Machine-learning estimates, not calculations

surrogate r2SCAN+rVV10 predicts that P63/mmc AuSn(0001) on Fm-3m TaC(100) has a W_sep of 1.63 J/m².

surrogate r2SCAN+rVV10 gives RbDyO2(0001)/zinc-blende BN(110) a W_sep of 0.38 J/m².

surrogate r2SCAN+rVV10 gives ZrS2(0001)/BP(111)B a W_sep of 0.48 J/m².

surrogate r2SCAN+rVV10 predicts that PdTe2(0001)/PbS(100) (remark: this method failed a lab check: work of separation) has a W_sep of 0.44 J/m².

surrogate r2SCAN+rVV10 gives P63/mmc Tc(0001) on Fm-3m Ir(110) a W_sep of 5.43 J/m².

surrogate r2SCAN+rVV10 predicts that La2O2S(0001)/Ca2SiO4(100) has a W_sep of 0.81 J/m².

surrogate r2SCAN+rVV10 gives CuTe(001)/hexagonal GaN(0001)B (remark: this method failed a lab check: work of separation) a W_sep of 0.6 J/m².

surrogate r2SCAN+rVV10 predicts that LiCoO2(0001)/Ba3MgNb2O9(0001) has a W_sep of 2.15 J/m².

surrogate r2SCAN+rVV10 predicts that LaMg(110)/SiSe2(010) (remark: this method failed a lab check: work of separation) has a W_sep of 0.76 J/m².

surrogate r2SCAN+rVV10 gives TiAlN2(001) [rock salt (100)]/NiB(110) a W_sep of 3.12 J/m².

surrogate r2SCAN+rVV10 gives Pm-3m LaPd3(100) on Im-3m Ta(110) a W_sep of 4.66 J/m².

surrogate r2SCAN+rVV10 gives BeAl2O4(100)/Bi2O2Se(112) a W_sep of 1.68 J/m².

surrogate r2SCAN+rVV10 gives SnSe(100) (Pnma)/Te(10-10) a W_sep of 0.35 J/m².

surrogate r2SCAN+rVV10 predicts that Li3Sb(110)/NaRhO2(0001) has a W_sep of 0.73 J/m².

surrogate r2SCAN+rVV10 gives Na(111)/Cr2AlC(0001) a W_sep of 1.28 J/m².

surrogate r2SCAN+rVV10 predicts that Na(110)/CaSb2O6(11-20) (remark: this method failed a lab check: work of separation) has a W_sep of 2.06 J/m².